Machine-learning estimates, not calculations

When CoAl (100) grown on PrOCl (001) is calculated with estimated r2SCAN+rVV10 (remark: this method failed a lab check: work of separation), the work of separation is 1.22 J/m².
When fcc Co (111) grown on BaBr2 (101) is calculated with estimated r2SCAN+rVV10 (remark: this method failed a lab check: work of separation), the work of separation is 0.63 J/m².
When Pnma Cr3C2(001) on Cmcm HfGe2(021) is calculated with estimated r2SCAN+rVV10, the work of separation is 3.26 J/m².
When Ta2N (0001) grown on CaTe (100) is calculated with estimated r2SCAN+rVV10 (remark: this method failed a lab check: work of separation), the work of separation is 1.61 J/m².
We ran estimated r2SCAN+rVV10 on PrB6 (111) grown on BaNb7O9 (001) and found that its work of separation is 1.04 J/m².
When ThGe (100) grown on Te (10-10) is calculated with estimated r2SCAN+rVV10 (remark: this method failed a lab check: work of separation), the work of separation is 1.12 J/m².
We ran estimated r2SCAN+rVV10 on TiRu (111) grown on OsAl2 (001) (remark: this method failed a lab check: work of separation) and found that its work of separation is 4.15 J/m².
We ran estimated r2SCAN+rVV10 on CuAu (101) grown on Ti8C5 (01-12) and found that its work of separation is 2.76 J/m².
We ran estimated r2SCAN+rVV10 on the interface between Y (0001) and aluminium diboride-type YB2 (10−11) (remark: this method has passed no lab check, and failed one on pairs that react) and found that its work of separation is 2.57 J/m².
We ran estimated r2SCAN+rVV10 on Mo5Ge3 (100) grown on NbP (103) and found that its work of separation is 2.28 J/m².
We ran estimated r2SCAN+rVV10 on Pd3Te2 (010) grown on ZnAl2O4 (100) (remark: this method failed a lab check: work of separation) and found that its work of separation is 1.05 J/m².
When AuSn (0001) grown on Nb5Te4 (110) is calculated with estimated r2SCAN+rVV10, the work of separation is 1.11 J/m².
We ran estimated r2SCAN+rVV10 on Fm-3m Al(110) on Fm-3m ScSb(100) and found that its work of separation is 1.04 J/m².
When Nb3Sn (100) grown on PrCd (110) is calculated with estimated r2SCAN+rVV10, the work of separation is 2.55 J/m².
We ran estimated r2SCAN+rVV10 on HfTe5 (010) grown on ZrTe2 (0001) and found that its work of separation is 0.24 J/m².
We ran estimated r2SCAN+rVV10 on HfW2 (100) grown on ThNi2 (10-11) and found that its work of separation is 4.34 J/m².
We ran estimated r2SCAN+rVV10 on BaCu4S3 (010) grown on NaHoS2 (0001) and found that its work of separation is 0.96 J/m².
We ran estimated r2SCAN+rVV10 on Os (10-10) grown on FeRh (111) and found that its work of separation is 4.78 J/m².
We ran estimated r2SCAN+rVV10 on F-43m BeSe(100) on P63mc CdSe(11-20) and found that its work of separation is 0.87 J/m².
When VN (100) grown on MgO (100) is calculated with estimated r2SCAN+rVV10 (remark: this method failed a lab check: work of separation), the work of separation is 2.34 J/m².
We ran estimated r2SCAN+rVV10 on the interface between Pb (111) and fluorite-type CoSi2 (111) (remark: this method has passed no lab check, and failed one on pairs that react) and found that its work of separation is 1.71 J/m².
We ran estimated r2SCAN+rVV10 on Hf (10-10) grown on RbSmS2 (10-11) (remark: this method failed a lab check: work of separation) and found that its work of separation is 1.71 J/m².
When P4/nmm Ta2Se(001) on I-42m Ag2ZnSnS4(001) is calculated with estimated r2SCAN+rVV10 (remark: this method failed a lab check: work of separation), the work of separation is 0.45 J/m².
When LaPd3 (110) grown on rhombohedral GeTe (11-20) is calculated with estimated r2SCAN+rVV10 (remark: this method failed a lab check: work of separation), the work of separation is 2.41 J/m².